Surrogate-model predictions for real and hypothetical materials (not simulated directly):

Calculations on an arsenic-on-selenium substitution (As_Se) in HfSe₃ (P2₁/m) with ML-HSE06 (remark: further charges may be stable) yield an E(+/0) - E_VBM of 0.13 eV.

With ML-r2SCAN+rVV10, we obtain for InTeBr (P2₁/c) (at 300 kelvin) a lattice contribution to thermal conductivity in the isotopically pure limit of 0.71 W/(m·K).

With ML-r2SCAN+rVV10, we obtain for Ag₂Se₂O₅ (Ima2) an electron effective mass m* of 0.98 m_0.

With ML-r²SCAN, we obtain for MnCoPt₂ (P2/m) a room-temperature resistivity of 11.7 μΩ·cm.

Calculations on a-SiC₁.₁₂₅N (2.934 g/cc) with ML-r2SCAN+rVV10 (remark: a learned potential made the glass) yield a modulus of elasticity of 279 GPa.

Calculations on a CrSi/InGaP₂ (001) Schottky contact with ML-r²SCAN yield an areal energy density of the interface of 1.49 J/m2.

Calculations on NaBaNdWO₆ (F4̄3m) with ML-r²SCAN yield a G of 58 GPa.

Calculations on Sr on K's site in KLaTe2 (R-3m) with ML-r2SCAN+rVV10 with HSE06 band edges (remark: further charges may be stable) yield an E(+/0) - E_VBM of 2.16 eV.

With ML-r2SCAN+rVV10, we obtain for the (101) face of Na₂BeSiSe₄ (C2/c) a surface formation energy of 0.37 J/m2.

With ML-r2SCAN+rVV10 with HSE06 band edges, we obtain for the tetragonal SnO (001)/tetragonal La₂O₂Te (103) interface a band offset VBM(SnO) − VBM(La₂O₂Te) of 0.25 eV.

Calculations on Pr₃YO₆ (Ia3̄) with ML-r²SCAN yield a direction-averaged phonon thermal conductivity of the isotopically pure crystal at 300 K from the Boltzmann transport equation with r2SCAN of 8.3 W/(m·K).

Calculations on the (001) surface of Na2NiFeF7 (Imma) with ML-r²SCAN yield an ionisation energy of 6.33 eV.